Machine-learning estimates (not simulated directly):

| crystal | space group | method | effective mass of a hole (m*_h) [mₑ] |
|---|---|---|---|
| CaTaPaO6 | P-31c | ML-DFT-r2SCAN | 3 |
| CdK2SiSe4 | Cm, No. 8 | ML-DFT-r2SCAN | 1.3 |
| Li8P2Pb3SeS6 | Pnma, No. 62 | ML-DFT-r2SCAN | 1.0 |
| PaCo2Tl3O6 | C2/m, No. 12 | ML-r²SCAN+U | 1.3 |
| UNp2Rb3S6 | C2/m, No. 12 | ML-r²SCAN+rVV10 | 2.5 |
| AlGa2InS6 | C2/c, No. 15 | ML-DFT-r2SCAN | 1.3 |
| Cd3ZnNa4F24 | P-1, No. 2 | ML-DFT-r2SCAN | 9 |
| In2FeLi3O6 | C2/m, No. 12 | ML-r²SCAN+U | 3 |
| K2Li2TeSe | Pnma | ML-r²SCAN+rVV10 | 1.1 |
| ZnRb2Si | Cmcm, No. 63 | ML-DFT-r2SCAN | 1.4 |
| KSe6I2 | P-1 | ML-r²SCAN+rVV10 | 1.3 |
| Fr6Cs3Sb3Rh2F24 | C2/c, No. 15 | ML-DFT-r2SCAN | 42 |